Neural-network predictions for known or invented materials (not calculations).

[ML-r2SCAN] Ga3Ir/a-HfO2 stack (remark: a learned potential made the glass; this method failed a lab check): effective work function = 3.78 eV
[ML-r2SCAN] crystalline Ta3HfN4/a-HfSiO4 stack, interfacial oxygen 2 nm⁻² (remark: a learned potential made the glass; this method failed a lab check): effective work function = 5.40 eV
[ML-r2SCAN] Sc3Al/a-Al2O3 stack (remark: a learned potential made the glass; this method failed a lab check): effective work function = 3.47 eV
[ML-r2SCAN] MgPt/a-ZrO2 stack (remark: a learned potential made the glass; this method failed a lab check): effective work function = 3.88 eV
[ML-r2SCAN] crystalline V3TaN4 on amorphous HfO2 (remark: a learned potential made the glass; this method failed a lab check): effective work function = 3.81 eV
[ML-r2SCAN] largely disordered LuZr on amorphous ZrO2 (remark: a learned potential made the glass; this method failed a lab check): effective work function = 3.53 eV
[ML-r2SCAN] crystalline HfZrN2/a-ZrO2 stack (remark: a learned potential made the glass; this method failed a lab check): effective work function = 3.63 eV
[ML-r2SCAN] Pt3W/a-Al2O3 stack (remark: a learned potential made the glass; this method failed a lab check): effective work function = 5.01 eV